- (010)-oriented orthorhombic CaAl2HfO6 surface (Pmn21, no. 31), from the bulk band edges: ML-r2SCAN valence band maximum below the vacuum level 7.3 eV
- (10-11)-oriented hexagonal La3AuSnS7 surface (P63, no. 173), from the bulk band edges: ML-r2SCAN+rVV10 valence band maximum below the vacuum level 5.6 eV